crystal, space group, case, functional, remark, result
AgPMo2O8, P-3m1, -, ML-r2SCAN+U, -, electron band mass 3 mₑ
La2O2Se, P-3m1, "O_Se–Se_O double antisite, charge: 0", ML-r2SCAN, -, defect formation energy E_form of a closely spaced antisite pair 3.3 eV
LuGaN2, Pmc21, "neutral Lu vacancy, Lu-rich", ML-r2SCAN, -, defect formation enthalpy ΔHf 9.2 eV
"junction between GaAs and In0.5625Al0.1875Ga0.25As, pseudomorphic on InP(110)", -, -, ML-HSE06 + spin-orbit coupling, this method failed a lab check, conduction band lineup (In0.5625Al0.1875Ga0.25As measured from GaAs) 0.1 eV